Approximate values: calculated results with some random noise added.

The short answer is that the approximate HSE06 transfer energy from bulk Si to bulk Si0.75Ge0.25 for substitutional S on Ge or Si sites at the Si0.75Ge0.25/Si(110) interface (1.19×10¹⁴ cm⁻²) (remark: the alloy is an ordered stand-in) is about -0.07 eV.
For tantalum interstitial migration in cubic scandium oxide (Sc2O3) (Ia-3, bixbyite, q = +5) (remark: r2SCAN's barrier changed by -0.33 eV from the smaller supercell to the larger, so it may not be converged in the cell's size), we find the approximate HSE06 migration energy (E_m) for three-dimensional transport to be about 3.02 eV.
The approximate r2SCAN+rVV10 with HSE06 band edges data give the electron barrier height for P63/mmc Ti2AlC(0001) on Pnma CaZrO3(100) (remark: this method failed a lab check: a barrier's change between two metals on one substrate) as about 0.78 eV.
At the approximate HSE06 level, the transfer energy from bulk Si to bulk Si0.75Ge0.25 for substitutional Bi on Ge or Si sites at the Si0.75Ge0.25/Si(110) interface (1.19×10¹⁴ cm⁻²) (remark: the alloy is an ordered stand-in) is about 0.07 eV.
The approximate HSE06 number for the metastable (+/0) thermodynamic transition level below the conduction band edge of Si on C's site next to interstitial O in 4H-SiC (P63mc) is 1.86 eV.
For the (Ga_Hf + Al_Zr) complex in monoclinic HZO (HfZrO4) (Pc, ordered alloy) (remark: the host may rearrange around Al_Zr–Ga_Hf(0)), we find the approximate HSE06 pair binding energy (isolated defects minus complex) for Al_Zr^0 + Ga_Hf^0 → (Al_Zr-Ga_Hf)^0 to be 0.66 eV.
